Rough figures, taken from calculations and perturbed at random

Q: What does approximate HSE06 give for a complex of an Y atom occupying a Hf site and a vacant O site in ferroelectric orthorhombic HfO2?
A: The transition level above valence band (+2/+1) is -0.05 eV.

Q: What does approximate HSE06 give for substitutional C on the S site directly beside O occupying one S site in bulk 2H-MoS2 (remark: C_S–O_S(-1) has its parts in two layers; at or just beyond a band edge in HSE06)?
A: The transition level above valence band (-1/-2) is 1.52 eV.

Q: What does approximate HSE06 give for a complex of arsenic on the silicon site and nitrogen on the oxygen site in alpha-quartz SiO2 (space group P3221) (remark: the host may rearrange around As_Si–N_O(-2))?
A: The E(0/-2) − E_VBM is 6.12 eV.

Task: estimate the approximate HSE06 result for Mg occupying one Si site next to substitutional N on the C site in 4H-SiC.
Answer: transition level above valence band (+1/0) 0.18 eV